Machine-learning estimates, not calculations

orthorhombic Hf1 O2 (Pca2$_1$), F–C complex (F$_{i}$–C$_{O}$) by ML-predicted HSE06 -> association energy (positive if bound) for C$_{O}^{4+}$ + F$_{i}^{-}$ -> (C$_{O}$-F$_{i}$)$^{3+}$ 2.19 eV